Machine-learning estimates for materials that may not exist (not first-principles results)

With ML-r2SCAN + spin-orbit coupling, we obtain for the indium lithium silver selenide InLi2AgSe2 in C2/m, no. 12 a CB spin splitting of 0.0 meV.
Calculations on intermetallic Sr2NiRhIn4 in Amm2, no. 38 with ML-r²SCAN yield a R at λ = 633 nm of 52.0 %.
With ML-r2SCAN+U, we obtain for the barium iron oxide Ba8Fe8O23 in I4/mmm, no. 139 a mass per unit volume of 6.21 g/cm3.
With ML-r2SCAN+rVV10 with HSE06 band edges, we obtain for a Ho_La center in intermetallic La3Cu3Bi4 in I-43d, no. 220 (under the most favorable growth conditions for the defect) (remark: further charges may be stable) a formation energy at the VBM for charge state 0 of 0.25 eV.
Calculations on the copper sulfide Cu2S in Cmcm, no. 63 with ML-r²SCAN yield a conduction-band Fröhlich electron–phonon coupling constant of 0.266.
With ML-r2SCAN shifted to the HSE06 gap, we obtain for the cobalt niobium oxide Co2Nb2O7 in Fd-3m, no. 227 an optical absorption edge at 10 μm⁻¹ (direct transitions only) of 3.66 eV.
With ML-r2SCAN + spin-orbit coupling, we obtain for Sc2Si2O7 in C2/m, no. 12 a CB spin splitting of 0.0 meV.
Calculations on FrLaI2O7 in Cm with ML-r²SCAN yield a spacing of the two lowest CBs of 0.29 eV.
Calculations on CaZn3Ge3O10 in P3m1, no. 156 with ML-r²SCAN yield a lattice contribution to the permittivity ε_latt of 10.7.
With ML-r2SCAN + spin-orbit coupling, we obtain for Ni4Sc6O12Se in I-43m, no. 217 a r²SCAN bandgap including SOC of 2.15 eV.
With ML-r2SCAN+rVV10 shifted to the HSE06 gap, we obtain for FrCs7Rb8Be16Br6Cl42 in C2/c an optical absorption edge at 10 μm⁻¹ (direct transitions only) of 7.31 eV.
Calculations on TeOBr2 in P21, no. 4 with ML-r2SCAN+rVV10 yield a Debye characteristic temperature from the first moment of the phonon spectrum of 349 K.
With ML-r²SCAN, we obtain for the barium indium fluoride BaInF5 in P4/mmm, no. 123 an estimated hydrostatic deformation potential of the lowest direct gap (dE/d ln V) of -4.99 eV.
With ML-r2SCAN+U, we obtain for the dysprosium nickel platinum oxide DyNiPtO4 in P1, no. 1 (300 K) a κL along c of 5.8 W/(m·K).
Calculations on intermetallic Ti6GaAg5Sn4 in R3m, no. 160 with ML-r²SCAN yield an absorptive part ε2 of the complex permittivity for 633 nm light of 19.6.
Calculations on Na3Ga6AsSe4 in P1, no. 1 with ML-r²SCAN yield a zero-point vibrational energy (ZPVE) of 27.3 meV per atom.